NdYSc2O6 (P4_2/nmc) by ML-r²SCAN => static permittivity 34.5